Machine-learning estimates, not calculations

Calculations on a tetragonal WB (001)/monoclinic Ta2Se3 (10-1) stack with surrogate r2SCAN+rVV10 yield a work per unit area to separate the interface into two free surfaces of 1.04 J m⁻². Calculations on a hexagonal LaGa2 (10-11)/cubic SrF2 (110) stack with surrogate r2SCAN+rVV10 (remark: this method failed a lab check: work of separation) yield a work per unit area to separate the interface into two free surfaces of 0.69 J m⁻². Calculations on a tetragonal ZrS (001)/hexagonal GaS (0001) stack with surrogate r2SCAN+rVV10 (remark: this method failed a lab check: work of separation) yield a work per unit area to separate the interface into two free surfaces of 0.36 J m⁻². With surrogate r2SCAN+rVV10, we obtain for Fm-3m ZrC(100) on Fm-3m LaS(100) a work per unit area to separate the interface into two free surfaces of 1.22 J m⁻². Calculations on a CrB-type TaB (001)/rhombohedral Y2C (0001) stack with surrogate r2SCAN+rVV10 yield a work per unit area to separate the interface into two free surfaces of 2.69 J m⁻². With surrogate r2SCAN+rVV10, we obtain for Fm-3m Ir(100) on Pm-3m ThRh3(100) a work per unit area to separate the interface into two free surfaces of 5.34 J m⁻². With surrogate r2SCAN+rVV10, we obtain for a fluorite-type PtIn2 (111)/hexagonal Pt2B (0001) stack a work per unit area to separate the interface into two free surfaces of 2.63 J m⁻². With surrogate r2SCAN+rVV10, we obtain for Pm-3m NdCd(100) on Fm-3m YH2(111) a work per unit area to separate the interface into two free surfaces of 1.34 J m⁻². With surrogate r2SCAN+rVV10, we obtain for a hexagonal Zr5Ge3 (0001)/hexagonal AlB2 (0001) stack a work per unit area to separate the interface into two free surfaces of 3.63 J m⁻². Calculations on a cubic Ar (100)/orthorhombic GeSe (001) stack with surrogate r2SCAN+rVV10 yield a work per unit area to separate the interface into two free surfaces of 0.15 J m⁻². With surrogate r2SCAN+rVV10, we obtain for a rhombohedral Bi3Se4 (0001)/tetragonal TiGa3 (101) stack a work per unit area to separate the interface into two free surfaces of 1.55 J m⁻². With surrogate r2SCAN+rVV10, we obtain for an antifluorite Ir2P (100)/α-Ti3SiC2 (0001) stack a work per unit area to separate the interface into two free surfaces of 6.53 J m⁻². Calculations on an orthorhombic Sr2Sn (001)/cubic NaCl (100) stack with surrogate r2SCAN+rVV10 yield a work per unit area to separate the interface into two free surfaces of 0.35 J m⁻². Calculations on Pm-3n V3Sn(100) on P63/mmc CaIn2P2(0001) with surrogate r2SCAN+rVV10 (remark: this method failed a lab check: work of separation) yield a work per unit area to separate the interface into two free surfaces of 2.5 J m⁻². Calculations on a monoclinic HfTe3 (001)/L12 CuAu3 (110) stack with surrogate r2SCAN+rVV10 yield a work per unit area to separate the interface into two free surfaces of 1.25 J m⁻². With surrogate r2SCAN+rVV10, we obtain for CuAu (101)/ZrO2 (110) (polar orthorhombic hafnia structure) (remark: this method failed a lab check: a work of adhesion's change between two substrates) a reversible work per unit area to separate the interface into two free surfaces of 1.21 J m⁻². Calculations on a cubic VH2 (110)/tetragonal Ta3B2 (100) stack with surrogate r2SCAN+rVV10 yield a work per unit area to separate the interface into two free surfaces of 3.9 J m⁻². Calculations on Pnma Pt2Ge3(100) on R-3m Pt3Te4(0001) with surrogate r2SCAN+rVV10 yield a work per unit area to separate the interface into two free surfaces of 1.27 J m⁻². Calculations on Ir(001) on Ta-ended Ta2AlC(0001) (211 MAX structure) with surrogate r2SCAN+rVV10 (remark: this method has passed no lab check, and failed one on pairs that react) yield a reversible work per unit area to separate the interface into two free surfaces of 7.14 J m⁻². With surrogate r2SCAN+rVV10, we obtain for P-6m2 TaN(10-11) on P-43m Cu3VSe4(110) (remark: this method failed a lab check: work of separation) a work per unit area to separate the interface into two free surfaces of 2.12 J m⁻². With surrogate r2SCAN+rVV10, we obtain for a trigonal Co2AlSi2 (0001)/cubic ZrN (100) stack a work per unit area to separate the interface into two free surfaces of 2.45 J m⁻². Calculations on an orthorhombic Sr2Sn (100)/orthorhombic SrCaSi (001) stack with surrogate r2SCAN+rVV10 yield a work per unit area to separate the interface into two free surfaces of 0.81 J m⁻². Calculations on Pm-3m BaNbO3(110) on Fm-3m Ag(110) with surrogate r2SCAN+rVV10 yield a work per unit area to separate the interface into two free surfaces of 1.19 J m⁻². Calculations on a cubic GaN (110)/cubic ZnSe (110) stack with surrogate r2SCAN+rVV10 yield a work per unit area to separate the interface into two free surfaces of 0.88 J m⁻². Calculations on a tetragonal Ta2Ni (110)/bcc V (111) stack with surrogate r2SCAN+rVV10 yield a work per unit area to separate the interface into two free surfaces of 5.34 J m⁻². Calculations on a hexagonal Pd2Si (0001)/rhombohedral Th3N4 (0001) stack with surrogate r2SCAN+rVV10 (remark: this method failed a lab check: work of separation) yield a work per unit area to separate the interface into two free surfaces of 2.11 J m⁻². With surrogate r2SCAN+rVV10, we obtain for a cubic ZrRh3 (110)/hexagonal Zr (0001) stack a work per unit area to separate the interface into two free surfaces of 5.24 J m⁻². With surrogate r2SCAN+rVV10, we obtain for R3m NiS(11-20) on I4/mmm Pa(101) a work per unit area to separate the interface into two free surfaces of 4.16 J m⁻². Calculations on Mg(0001) on Ta2Si(112) (CuAl2 structure) with surrogate r2SCAN+rVV10 (remark: this method has passed no lab check, and failed one on pairs that react) yield a reversible work per unit area to separate the interface into two free surfaces of 2.3 J m⁻². Calculations on an orthorhombic Pd3S (110)/cubic KBr (110) stack with surrogate r2SCAN+rVV10 (remark: this method failed a lab check: work of separation) yield a work per unit area to separate the interface into two free surfaces of 0.81 J m⁻². Calculations on a cubic NaBr (100)/cubic MgS (100) stack with surrogate r2SCAN+rVV10 yield a work per unit area to separate the interface into two free surfaces of 0.23 J m⁻². With surrogate r2SCAN+rVV10, we obtain for a cubic SrMnO3 (100)/orthorhombic SiS2 (010) stack a work per unit area to separate the interface into two free surfaces of 0.55 J m⁻².